Compound & Symmetry & Functional & Result \\
\hline
Au$_2$O$_{16}$Se$_4$Y & No. 12 & ML-HSE06 & optical permittivity ε$_{opt}$ 3.32 \\
Bi$_8$Cs$_2$GeSSe$_{15}$ & No. 148 & ML-HSE06 & optical permittivity ε$_{opt}$ 9.7 \\
cadmium beryllium telluride (Cd$_3$BeTe$_4$) & No. 121 & ML-HSEsol & optical permittivity ε$_{opt}$ 7.19 \\
KRb2Li3Sc6Te4Se8 & P-1 & ML-r2SCAN and r2SCAN+rVV10 & optical permittivity ε$_{opt}$ 6.63 \\
copper gold selenide (CuAu$_5$Se$_3$) & No. 164 & ML-r²SCAN & ε$_{elec}$ from r2SCAN 11.4 \\
Na4Y3NpS8 & R-3m & ML-r2SCAN and r2SCAN+rVV10 & optical permittivity ε$_{opt}$ 5.23 \\
beryllium aluminum selenide (BeAl$_2$Se$_4$) & No. 74 & ML-r²SCAN & ε$_{elec}$ from r2SCAN 6.86 \\
strontium nickel iron fluoride (SrNiFeF$_7$) & No. 9 & ML-r2SCAN+U and HSE06 & optical permittivity ε$_{opt}$ 2.36 \\